A fitted model's guesses (not first-principles results)

With ML-r2SCAN+rVV10 with HSE06 band edges, we obtain for an InGaO3(0001)/ScAl3N4(010) [wurtzite (11-20)] junction a VBO (InGaO3 relative to ScAl3N4) of -1.30 eV. Calculations on Fm-3m LiCl(100) on P212121 BaSiO3(001), fit 2 with ML-r2SCAN+rVV10 with HSE06 band edges yield a VBO (LiCl relative to BaSiO3) of -0.23 eV. With ML-r2SCAN+rVV10 with HSE06 band edges, we obtain for a cubic C(111)/cubic ZnS(110) junction a VBO (C relative to ZnS) of 0.78 eV. With ML-r2SCAN+rVV10 with HSE06 band edges, we obtain for Immm Na2PtO2(011) on Cc Cu2GeSe3(010) a VBO (Na2PtO2 relative to Cu2GeSe3) of -0.32 eV.